Machine-learning estimates, not calculations

ML-predicted r²SCAN+rVV10 run on Fm-3m NbC(100) on P63/mmc Ru(10-10) finished: interface separation energy = 3.54 J/m^2